# Properties predicted by machine learning for materials that may not exist (not simulated directly)

- Sr₅Si₃ on ZnO (0001): ML-r2SCAN with HSE06 band edges (remark: this method failed a lab check) electron Schottky barrier -0.59 eV
- Hf5Ga3 on CdZnTe2(110): ML-r2SCAN with HSE06 band edges (remark: this method failed a lab check) electron Schottky barrier 0.33 eV
- Mn₅Si₃ on diamond (110): ML-r2SCAN with HSE06 band edges (remark: this method failed a lab check) electron Schottky barrier 4.19 eV
- Re₃B on ZnO (0001): ML-r2SCAN with HSE06 band edges (remark: this method failed a lab check) electron Schottky barrier -0.27 eV
- Cu2As on N-terminated diamond(001): ML-r2SCAN with HSE06 band edges (remark: this method failed a lab check) electron Schottky barrier 3.28 eV
- TaRh3 on Si(111): ML-r2SCAN with HSE06 band edges (remark: this method failed a lab check) electron Schottky barrier 0.64 eV
- TaCo₃ on ZnO (0001): ML-r2SCAN with HSE06 band edges (remark: this method failed a lab check) electron Schottky barrier -0.69 eV
- Zr₂Rh on CdSe (0001): ML-r2SCAN with HSE06 band edges (remark: this method failed a lab check) electron Schottky barrier -0.56 eV
- Mg₂Au on 3C-SiC (110): ML-r2SCAN with HSE06 band edges (remark: this method failed a lab check) electron Schottky barrier 0.72 eV
- V₃Ir on ZnO (0001̄): ML-r2SCAN with HSE06 band edges (remark: this method failed a lab check) electron Schottky barrier 0.24 eV
- BaGe on AlN(0001): ML-r2SCAN with HSE06 band edges (remark: this method failed a lab check) electron Schottky barrier 1.57 eV
- PdCu on Ge (110): ML-r2SCAN with HSE06 band edges (remark: this method failed a lab check) electron Schottky barrier 0.59 eV
- V3Pd on GaAs(001): ML-r2SCAN with HSE06 band edges (remark: this method failed a lab check) electron Schottky barrier 0.69 eV
- RhSb on c-BN(001): ML-r2SCAN with HSE06 band edges (remark: this method failed a lab check) electron Schottky barrier 3.45 eV
- Ti₄P₃ on Ge (111): ML-r2SCAN with HSE06 band edges (remark: this method failed a lab check) electron Schottky barrier 0.54 eV
- ScCo on diamond (001): ML-r2SCAN with HSE06 band edges (remark: this method failed a lab check) electron Schottky barrier 4.06 eV
- ZrGe2 on InAlP2(110): ML-r2SCAN with HSE06 band edges (remark: this method failed a lab check) electron Schottky barrier 1.01 eV
- Mo3P on Si(110): ML-r2SCAN with HSE06 band edges (remark: this method failed a lab check) electron Schottky barrier 0.49 eV
- ZrH on H-terminated diamond (111): ML-r2SCAN with HSE06 band edges (remark: this method failed a lab check) electron Schottky barrier 4.55 eV
- PtTe on GaAs(001): ML-r2SCAN with HSE06 band edges (remark: this method failed a lab check) electron Schottky barrier 0.88 eV
- NbRh₃ on Cd₂SeTe (001): ML-r2SCAN with HSE06 band edges (remark: this method failed a lab check) electron Schottky barrier 0.17 eV
- LaIr₂ on O-terminated diamond (001): ML-r2SCAN with HSE06 band edges (remark: this method failed a lab check) electron Schottky barrier 3.93 eV
- Pt3Zn on SiGe(110): ML-r2SCAN with HSE06 band edges (remark: this method failed a lab check) electron Schottky barrier 0.83 eV
- Nb₃Rh on InAlAs₂ (110): ML-r2SCAN with HSE06 band edges (remark: this method failed a lab check) electron Schottky barrier 0.47 eV